A machine-learned model estimated all of the following values to approximate the stated functional; they are not calculations or measurements. Some random noise has been added.

If ML-predicted r2SCAN is used for the Os(0001)/δ-MoN-type MoN(10-10) interface after the addition of an amount of B equivalent to 0.85 ML (remark: not checked against measurements), the resulting relaxed separation work is about 2.6 J/m2.
The pairwise binding energy that ML-predicted HSE06 assigns to polar orthorhombic HfO2 with Br substituting for O sitting right next to the Nb-on-Hf substitution (remark: all defects neutral) is 1.2 eV.
The pair dissociation energy (energy needed to split the neutral pair into isolated neutral defects) that ML-predicted HSE06 assigns to the Cr_i defect with substitutional Ag on the Al site as its nearest neighbour in wurtzite AlN is about 5.3 eV.
Next is one As atom in place of a host Si atom as a nearest neighbour of Be on the N sublattice in orthorhombic Si2N2O, where ML-predicted HSE06 puts the binding energy (neutral pair relative to its separate neutral parts, positive if bound) at 5.1 eV.
Next is interstitial Ni adjacent to the H-on-O substitution in In2O3, where ML-predicted HSE06 puts the binding energy (drop in energy from two distant neutral defects to one neutral pair) at 1.7 eV.
With ML-predicted HSE06, the pair binding energy (neutral charge states, negative if unbound) for a single Na atom replacing Ge adjacent to substitutional Na on the Ge site in germanium is 2.48 eV.
